Estimates for ideal, clean interfaces

1. HfGeTe₄(010) with a Pd(110) overlayer: ML-estimated r²SCAN+rVV10 (remark: this method failed a lab check: work of separation) work of separation 1.9 J/m²
2. cubic ZrO₂(111) with an YH₂(111) overlayer: ML-estimated r²SCAN+rVV10 (remark: this method failed a lab check: work of separation) work of separation 1.95 J/m²
3. PbO(100) with a Ta₃AlC₂(0001) overlayer: ML-estimated r²SCAN+rVV10 (remark: this method failed a lab check: work of separation) work of separation 1.14 J/m²
4. Mg₂NF(101) with a Hf(0001) overlayer: ML-estimated r²SCAN+rVV10 (remark: this method failed a lab check: work of separation) work of separation 1.67 J/m²
5. P63/mmc Ru(10-11) on Pm-3m TaIr3(111): ML-estimated r²SCAN+rVV10 work of separation 5.89 J/m²
6. Nd₂O₂Se(0001) with a Nb₄O₅(201) overlayer: ML-estimated r²SCAN+rVV10 (remark: this method failed a lab check: work of separation) work of separation 1.82 J/m²
7. Pnnm Ti2Se(100) on P63/mmc Cd(0001): ML-estimated r²SCAN+rVV10 work of separation 1.85 J/m²
8. I4/mcm TlInSe2(100) on Immm Sr2PdO3(001): ML-estimated r²SCAN+rVV10 work of separation 0.37 J/m²
9. P-4m2 Ga2AsP(112) [zincblende (110)] on P63/mmc MoS2(0001): ML-estimated r²SCAN+rVV10 work of separation 0.26 J/m²
10. LaGa₂(0001) with a Ti₃AlC₂(0001) overlayer: ML-estimated r²SCAN+rVV10 work of separation 3.57 J/m²
11. GaAs(111)A with a Li₂S(111) overlayer: ML-estimated r²SCAN+rVV10 work of separation 0.76 J/m²
12. RuSb₂(010) with a Sc₂O₂S(0001) overlayer: ML-estimated r²SCAN+rVV10 work of separation 0.35 J/m²